- Mg2Er/β-Ga2O3(010) stack: ML-r²SCAN with HSE06 band edges (remark: this method failed a lab check; 4f levels left out) Schottky barrier Φn 0.02 eV
- AgMg(110) on a LaAlO3(10−14) substrate: ML-r²SCAN+rVV10 (remark: this method failed a lab check) work of separation W_sep 1.09 J m⁻²
- CaAgBi in Pnma, (100) surface: ML-r²SCAN+rVV10 work function Φ 2.32 eV
- Cu6TaVSe8 in F-43m, antisite Cu on the vanadium sublattice: ML-HSE (remark: further charges may be stable) ε(0/1+) − Ev 0.01 eV
- Y3BiMgSe3 in P4/mmm: ML-r²SCAN+rVV10 bulk modulus K 69 GPa
- Sn6H2AsSe in P2_1/c: ML-HSE estimated electronic band gap 0.05 eV
- Ca5Al2P6 in Pbam, substitutional Ge on the P site: ML-r²SCAN with HSE06 band edges (remark: further charges may be stable) ε(0/1+) − Ev 0.13 eV
- Cs6NbSb3 in P2_1/m: ML-r²SCAN+rVV10 estimated electronic band gap 0.48 eV
- Re(0001) on a LaOBr(001) substrate: ML-r²SCAN+rVV10 with HSE06 band edges Schottky barrier Φn 1.42 eV
- InxGa1−xAs (x = 0.9375)/InxAl1−xAs (x = 0.25) heterojunction, strained to In0.75Al0.25As (001): ML-HSE06 + SOC (remark: this method failed a lab check) VBO (first layer − the second layer) 0.28 eV
- amorphous InGeTe (atomic ratio In:Ge:Te = 6:28:66): ML-r²SCAN+rVV10 (remark: a learned potential made the glass) density 5.50 g/cm3
- CaCdO2 in I4_1/amd, (100) surface: ML-r²SCAN ionization energy 4.41 eV